Estimates, from a fitted model

For each compound: ML-estimated θ_D [kelvin]; ML-estimated volume per atom [Å³]; ML-estimated bulk modulus [GPa]
CrO13: 241 14.81 10
RbZn2 (Fd-3m): 152 27.8 21
BiMn3: 228 17.49 54
ZnFeBi: 219 19.13 67
Ce2Ge5Pt3: 259 19.06 120
NdLa2Rh2: 161 25.5 66
LaSnAu0.4Pt0.6: 224 24.4 90
Nb3Ni4: 379 13.72 210